Output of a DFT surrogate (not simulated directly)

ML-r2SCAN predicts that VRuSi (space group Amm2, #38) has an average sound velocity of 4.22 km s⁻¹. ML-r2SCAN gives Ni2RuRh5 (space group I4/mmm) an average sound velocity of 3.79 km s⁻¹. ML-r2SCAN predicts that Sm3CrS6 (space group R-3) has an average sound velocity of 2.68 km s⁻¹. ML-r2SCAN predicts that Y3Sc2Ni5P5 (space group P-1, #2) has an average sound velocity of 4.03 km s⁻¹. ML-r2SCAN+rVV10 gives Ba8Ga3Pd (space group R-3m, #166) an average sound velocity of 1.38 km s⁻¹. ML-r2SCAN predicts that Ni5GeSi (space group P6_3cm, #185) has an average sound velocity of 3.36 km s⁻¹. ML-r2SCAN gives Y3In3CuNbIr (space group P-6) an average sound velocity of 2.63 km s⁻¹. ML-r2SCAN gives Fe2IrAg (space group F-43m, #216) an average sound velocity of 2.21 km s⁻¹.